Surrogate-model predictions for possibly hypothetical materials

## interface between Mo(110) and scheelite-structured PbWO₄(101)
ML-r2SCAN+rVV10 results
remark: this method failed a lab check
work of separation: 1.1 J m-2

## amorphous Co75B19La6
ML-r²SCAN results
remark: a learned potential made the glass
mass density: 8.0 g/cm³

## AgAl₂Sc (P4/mmm, #123), (221) surface plane
ML-r²SCAN results
electron work function: 3.9 eV

## 1:2 ordered perovskite barium magnesium niobium oxide, Ni_Mg
ML-r2SCAN with HSE06 band edges results
remark: further charges may be stable
trap level Et − Ev (0/-): 3.9 eV